Estimated by a model fitted to DFT

Compound	Functional	Remark	Work of separation [J/m²]
film of ScPt₃(111) [Pm3̄m] on copper dialuminide (110) [I4/mcm]	estimated r2SCAN+rVV10	-	3.89
interface between aluminum(111) and yttrium orthosilicate (001)	estimated r2SCAN+rVV10	this method failed a lab check: a work of adhesion's change between two substrates	0.98
Hf(0001) on Al-ended LiAlO2(101) (γ-LiAlO2 structure)	estimated r2SCAN+rVV10	this method failed a lab check: a work of adhesion's change between two substrates	2.36
film of antimony(0001) [R3̄m] on YbIn(110) [Pm3̄m]	estimated r2SCAN+rVV10	-	0.97
film of IrGe(101) [Pnma] on magnesium hydride (110) [P4₂/mnm]	estimated r2SCAN+rVV10	this method failed a lab check: work of separation	1.4
Pm-3n Nb3Sn(111) on R-3m MgAl2Se4(0001)	estimated r2SCAN+rVV10	this method failed a lab check: work of separation	0.73
Pa-3 CuS2(100) on Cmcm ZrSi(010)	estimated r2SCAN+rVV10	-	1.66
film of titanium disilicide (010) [Fddd] on LiPd(0001) [P6̄m2]	estimated r2SCAN+rVV10	-	3.38
film of terbium monotelluride (100) [Fm3̄m] on titanium(III) oxide (0001) [R3̄c]	estimated r2SCAN+rVV10	-	1.45
film of zirconium monotelluride (112̄0) [P6̄m2] on dinickel silicide (001) [Pnma]	estimated r2SCAN+rVV10	-	2.51
film of Na₂PtO₂(001) [Immm] on silicon carbide (100) [F4̄3m]	estimated r2SCAN+rVV10	-	1.56
film of hafnium diboride (101̄1) [P6/mmm] on osmium(0001) [P6₃/mmc]	estimated r2SCAN+rVV10	-	4.65
film of triiron silicide (111) [Fm3̄m] on Ta₅B₆(010) [Cmmm]	estimated r2SCAN+rVV10	-	4.86
film of niobium tetratelluride (110) [P4/mcc] on scandium(III) selenide (001) [Fddd]	estimated r2SCAN+rVV10	this method failed a lab check: work of separation	0.28
film of LuIr₂(100) [Fd3̄m] on calcium metaantimonate (101̄2) [P3̄1m]	estimated r2SCAN+rVV10	this method failed a lab check: work of separation	3.18
film of ThGe(100) [Fm3̄m] on silver(110) [Fm3̄m]	estimated r2SCAN+rVV10	-	1.98
I41/amd Zr9S2(001) on P4/nmm ZrSiS(001)	estimated r2SCAN+rVV10	-	2.29
film of scandium antimonide (100) [Fm3̄m] on niobium nitride (100) [Fm3̄m]	estimated r2SCAN+rVV10	-	1.21
film of iron platinum (101) [P4/mmm] on dimolybdenum nitride (101) [I4₁/amd]	estimated r2SCAN+rVV10	-	4.2
film of molybdenum dioxide (101) [P4₂/mnm] on yttrium orthoferrite (001) [Pnma]	estimated r2SCAN+rVV10	this method failed a lab check: work of separation	1.91
P6/mmm YCo5(0001) on R-3m MgAl2Se4(0001)	estimated r2SCAN+rVV10	this method failed a lab check: work of separation	0.96
Fd-3m Ag2MoO4(110) on R-3m RbNdS2(10-14)	estimated r2SCAN+rVV10	-	1.01
I41md TaP(101) on P6/mmm TiB2(10-12)	estimated r2SCAN+rVV10	-	3.25
film of TiGa₃(001) [I4/mmm] on platinum(110) [Fm3̄m]	estimated r2SCAN+rVV10	-	4.97